Machine-learning estimates, not calculations

estimated DFT-HSE06 predicts that a P substitutional on Hf neighboring a native O interstitial in monoclinic HfO2 has a binding energy (positive if they attract) (P_Hf(+1) + O_i(+2) → P_Hf–O_i(+3)) of 0.31 eV.

ML-predicted DFT-HSE06 predicts that a Ba substitutional on Ga neighboring a La substitutional on Ga in zinc blende GaAs (space group #216) (remark: shallow levels aren't counted) has a transition level above valence band (+1/0) of 0.31 eV.

estimated DFT-HSE06 gives Ag on Hf's site next to W on Hf's site in HfZrO4 (space group Pc) (an ordered alloy) a binding energy (positive if they attract) (Ag_Hf(-3) + W_Hf(-1) → Ag_Hf–W_Hf(-4)) of -0.21 eV.

ML-DFT-HSE06 predicts that an Ag substitutional on Si neighboring a C substitutional on O in alpha-quartz SiO2 (space group #154) has a binding energy (positive if they attract) (Ag_Si(-1) + C_O(0) → Ag_Si–C_O(-1)) of 4.91 eV.

ML-estimated DFT-r2SCAN predicts that migration of the Au interstitial in zinc blende BN (singly negative) has a migration barrier of 2.27 eV.

estimated DFT-HSE06 gives an O substitutional on N neighboring interstitial Cl in w-AlN a binding energy (positive if they attract) (O_N(+1) + Cl_i(-1) → O_N–Cl_i(0)) of 1.76 eV.

ML-DFT-HSE06 gives a B substitutional on C neighboring an In substitutional on C in 4H-SiC (remark: shallow levels aren't counted) a transition level above valence band (+2/+1) of 0.32 eV.

estimated DFT-HSE06 gives a Se substitutional on O neighboring a native O interstitial in α-Al2O3 (remark: shallow levels aren't counted) a transition level above valence band (+4/+3) of 0.27 eV.

surrogate DFT-r2SCAN predicts that the Ta–vacancy pair moving on the B sublattice in zinc blende BAs (singly positive) has a migration barrier of 4.18 eV.

ML-predicted DFT-HSE06 gives the W–vacancy pair moving on the Ga sublattice in wurtzite GaN (triply negative) a migration barrier of 2.63 eV.

ML-predicted DFT-HSE06 predicts that a Ga substitutional on Zn neighboring a native Zn interstitial in wurtzite ZnO (remark: shallow levels aren't counted) has a transition level below conduction band (+3/+1) of 0.26 eV.

ML-predicted DFT-HSE06 predicts that N on Si's site next to Re on Si's site in diamond cubic Si (space group Fd-3m) has a binding energy (positive if they attract) (N_Si(-1) + Re_Si(+1) → N_Si–Re_Si(0)) of 2.16 eV.

ML-estimated DFT-r2SCAN gives the Se–vacancy pair moving on the P sublattice in zinc blende InP (singly positive) a migration barrier of 2.28 eV.

ML-DFT-HSE06 gives a Sc substitutional on Zr neighboring interstitial Cu in m-ZrO2 (remark: shallow levels aren't counted) a transition level above valence band (+2/+1) of 0.68 eV.